Machine-learning estimates for possibly hypothetical materials

As4KN3O6 [P6/mmm], K–As antisite pair, charge: 0 by ML-r2SCAN -> formation energy of a close antisite pair 2.8 eV
Fe3Ti2 [R-3m], Fe and Ti on each other's sites, charge: 0 by ML-r2SCAN -> formation energy of a close antisite pair 0.6 eV
Co6GaHf2Ni2Sn2 [Fm-3m], Hf–Co antisite pair, charge: 0 by ML-r2SCAN -> formation energy of a close antisite pair 1.8 eV
PdS6Ti3 [P-31c], Ti–Pd antisite pair, charge: 0 by ML-r2SCAN -> formation energy of a close antisite pair 0.7 eV
Bi2Ge2O7 [Fd-3m], Bi–Ge antisite pair, charge: 0 by ML-r2SCAN -> formation energy of a close antisite pair 2.8 eV
Ir2Mg5 [P63/mmc], Mg–Ir antisite pair, charge: 0 by ML-r2SCAN -> formation energy of a close antisite pair 1.8 eV
Nd2O6Pt [P2/c], Pt–Nd antisite pair, charge: 0 by ML-r2SCAN -> formation energy of a close antisite pair 3.3 eV
CFe15Pd44 [P4/m], Pd–Fe antisite pair, charge: 0 by ML-r2SCAN -> formation energy of a close antisite pair 0.1 eV
Ge7Hf7O32SiSn2 [P2], Hf–Ge antisite pair, charge: 0 by ML-r2SCAN -> formation energy of a close antisite pair 0.3 eV
Cr3Ga [Pm-3n], Ga and Cr on each other's sites, charge: 0 by ML-r2SCAN -> formation energy of a close antisite pair 1.1 eV
La4PdS7 [C2/m], Pd–La antisite pair, charge: 0 by ML-r2SCAN -> formation energy of a close antisite pair 2.4 eV
AsPd3Sb [C2/m], Pd–Sb antisite pair, charge: 0 by ML-r2SCAN -> formation energy of a close antisite pair 1.8 eV
Be3Al2CdSiN6 [C2/c], Al and Si on each other's sites, charge: 0 by ML-r2SCAN -> formation energy of a close antisite pair 0.2 eV
Ga2Te3 [R-3m], Ga–Te antisite pair, charge: 0 by ML-r²SCAN+rVV10 -> formation energy of a close antisite pair 1.5 eV
Mn3Te4 [P-43m], Te and Mn on each other's sites, charge: 0 by ML-r²SCAN+rVV10 -> formation energy of a close antisite pair 2.7 eV
Bi4Ca2Rh3Ru [P-4m2], Rh–Ru antisite pair, charge: 0 by ML-r2SCAN -> formation energy of a close antisite pair -0.1 eV
HoNiN2 [Amm2], Ni and Ho on each other's sites, charge: 0 by ML-r2SCAN -> formation energy of a close antisite pair 4.8 eV
Bi4Ca8Ge2La4Mn [C2/m], Bi–La antisite pair, charge: 0 by ML-r2SCAN -> formation energy of a close antisite pair 2.8 eV
O2Ru [P42/mnm], Ru–O antisite pair, charge: 0 by ML-r2SCAN -> formation energy of a close antisite pair 8.6 eV
CaEuPd4Sc2 [P-6m2], Ca–Eu antisite pair, charge: 0 by ML-r2SCAN -> formation energy of a close antisite pair 0.0 eV
brownmillerite-type Al2Ca2O5, Ca–Al antisite pair, charge: 0 by ML-r2SCAN -> formation energy of a close antisite pair 3.2 eV
Ge2RhPd [Fm-3m], Pd and Rh on each other's sites, charge: 0 by ML-r2SCAN -> formation energy of a close antisite pair 0.1 eV
CdBaSe2 [P-4m2], Cd and Ba on each other's sites, charge: 0 by ML-r²SCAN+rVV10 -> formation energy of a close antisite pair 1.5 eV
Mn3Sc10 [P63/mmc], Sc–Mn antisite pair, charge: 0 by ML-r2SCAN -> formation energy of a close antisite pair 1.1 eV
Mg2O7V2 [P21], Mg–V antisite pair, charge: 0 by ML-r2SCAN -> formation energy of a close antisite pair 2.7 eV
Ni3Sn2 [P4/mbm], Sn–Ni antisite pair, charge: 0 by ML-r2SCAN -> formation energy of a close antisite pair 2.0 eV
BaSrPtAg [F-43m], Ag and Pt on each other's sites, charge: 0 by ML-r2SCAN -> formation energy of a close antisite pair 0.0 eV
Cd3Sr5 [I4/mcm], Cd–Sr antisite pair, charge: 0 by ML-r2SCAN -> formation energy of a close antisite pair 1.2 eV
S7SbTm3 [Cmcm], Sb–Tm antisite pair, charge: 0 by ML-r2SCAN -> formation energy of a close antisite pair 1.0 eV
ZnSc2Te4 [I-4], Sc and Zn on each other's sites, charge: 0 by ML-r²SCAN+rVV10 -> formation energy of a close antisite pair 1.2 eV
LiNaTe [Pnma], Li–Te antisite pair, charge: 0 by ML-r²SCAN+rVV10 -> formation energy of a close antisite pair 5.0 eV
Cu2GaNi6 [Fmmm], Ga–Cu antisite pair, charge: 0 by ML-r2SCAN -> formation energy of a close antisite pair 0.0 eV